Surrogate-model predictions

crystal & system & functional & remark & transition level above valence band (+1/-1) [eV] \\
\hline
monoclinic hafnium dioxide & lutetium–beryllium complex (Lu_Hf–Beᵢ) & ML-predicted HSE06 & shallow levels aren't counted & 4.59 \\